Crystal, Symmetry, Case, Theory, Remark, Result
AgGa₃As₂Se₂, "P4̄m2, #115", "Al_Ga defect, defect formation energy minimized over growth conditions", ML-r2SCAN with HSE06 band edges, further charges may be stable, defect formation energy with EF halfway between the VBM and CBM 0.09 eV
Cu₂CdSnSe₃S, "Cm, #8", Cuᵢ defect, "an ML model of the study of a defect (r2SCAN, against HSE06's band edges)", further charges may be stable, E_f(defect) at EF = (EV + EC)/2 for the most favorable chemical potentials 0.85 eV